These calculated values have been blurred a little, so none is exact.

With the approximate HSE06 functional, the (+1/0) CTL above the VBM for the Al_Si–V_O complex in zircon-type HfSiO₄ works out to 3.59 eV.
The approximate HSE06 result for the (+7/+5) CTL above the VBM of the S_O–Sc_Hf complex in baddeleyite-type HfO₂ (remark: the host may rearrange around S_O–Sc_Hf(+7); S_O–Sc_Hf(+7) may not be converged; S_O–Sc_Hf(+5) may not be converged; a level of S_O–Sc_Hf may be missing) is about 0.5 eV.
For a system consisting of the Be_Si–Ti_Si complex in 4H-SiC (P6₃mc, no. 186), the approximate r2SCAN (-1/-2) CTL above the VBM is 0.21 eV.
For a system consisting of S on O's site next to interstitial Ga in beta-Ga2O3 (C2/m) (remark: S_O–Ga_i(+3) may not be converged), the approximate PBE0 (+3/+1) CTL above the VBM is 4.32 eV.
